* aluminum hafnium silicon oxide glass (Al0.71Hf0.27Si0.02O1.645): ML-r²SCAN+rVV10 (remark: a learned potential made the glass) per-atom formation energy -3.37 eV per atom
* non-crystalline W-C (36 at.% C, balance W, 2.741 g/cm3): ML-r²SCAN+rVV10 (remark: a learned potential made the glass) per-atom formation energy 0.48 eV per atom